## BaGe₂As₂ in P4₂mc, #105, gallium on the arsenic site, in the growth that favours it most
ML-r²SCAN+rVV10 with HSE06 band edges results
remark: further charges may be stable
formation energy with Fermi level in mid gap: 1.6 eV

## RhSi/6H-SiC(0001̄) metal-semiconductor junction
ML-r²SCAN with HSE06 band edges results
remark: this method failed a lab check
electron barrier: 1.3 eV

## GeTe₃ in Pmm2, #25
ML-HSE06 results
estimated band gap: 0.0 eV

## Li₂(OH)₃Cl in Aea2, #41
ML-r²SCAN results
hole mass: 6 m_e

## Ag₂SiSeS₂ in Cmc2₁, #36, (010) facet
ML-r²SCAN+rVV10 results
surface energy: 0.4 J/m2

## MgZnGe in P6₃/mmc, #194, (112̄4) facet
ML-r²SCAN results
surface energy: 0.7 J/m2

## Tm₅ScS₁₀ in Cmcm, #63
ML-HSE06 results
remark: 4f levels left out
estimated band gap: 1.0 eV

## β-In₀.₅Al₁.₅O₃/β-Al₀.₂₅In₀.₂₅Ga₁.₅O₃ heterojunction grown on β-Ga₂O₃(010)
an ML model of a dielectric-dependent hybrid+SOC results
remark: this method failed a lab check
hole barrier from the first layer into the second: -0.2 eV